Estimated by a model fitted to DFT

Task: estimate the estimated HSE06 result for a C substitutional on O complexed with Cr at an interstitial site in m-HfO2 (remark: shallow levels aren't counted).
Answer: (4+/2+) transition level below the conduction band 3.52 eV